About these data: all values are estimated by a machine-learned model of the named method and are neither calculated nor measured. Some random noise has been added.

The binding energy of the complex (neutral pair from neutral constituents, isolated defects minus complex) for an aluminum substitutional paired with an interstitial vanadium atom in germanium (Ge), according to ML-hybrid DFT (HSE06), is 1.71 eV.
For MoN-ended MoN(11-20) coated with Bi(0001), with O at an areal density of 11.6 nm^-2 at the boundary (remark: not checked against measurements), the relaxed adhesion energy (work per area to split the interface, minimized over which surface keeps the impurity) at the ML-DFT (r2SCAN) level of theory is 0.2 J m⁻².
Our ML-hybrid DFT (HSE06) estimate of the binding energy for a single Fe atom replacing W directly beside a single Ti adatom in WSe2 monolayer (remark: all defects neutral) is 3.6 eV.
Within ML-r2SCAN+rVV10, the work of separation (relaxed, with the impurity staying on whichever surface gives the lower energy) for RuAl(110) on Mo2C(111) with a sheet density of 1.2e15 C atoms per cm² between them (remark: this method has passed no lab check, and failed one on pairs that react) comes to about 3.6 J m⁻².
If you need the E_b (energy cost of separating the pair) for neutral pair from neutral constituents for the complex formed by a B dopant on a Cu site and the Cl interstitial in cubic Cu2O (Pn-3m), ML-hybrid DFT (HSE06) gives 3.2 eV.
The value we adopt for the ML-hybrid DFT (HSE06) interstitial trapping energy of a single C interstitial added to a vacancy decorated with two Ga on adjacent substitutional sites in diamond cubic Si (remark: all defects neutral) is 5.4 eV.
Going by ML-hybrid DFT (HSE06), the complex binding energy (energy cost of separating the pair) for neutral pair from neutral constituents for the (In_Ge + Sc_Si) complex in zinc-blende SiGe (modeled as an ordered alloy) should be 0.3 eV.
In the case of Li on Ge's site next to interstitial Ta in zinc-blende SiGe (F-43m, an ordered alloy), the E_bind (neutral pair from neutral constituents, energy released on pairing) from ML-hybrid DFT (HSE06) is 2.5 eV.
When vanadium at a substitutional site complexed with vanadium at a substitutional site in diamond-cubic germanium is treated with ML-hybrid DFT (HSE06), the binding energy (positive if they attract) (between neutral defects) is 1.9 eV.
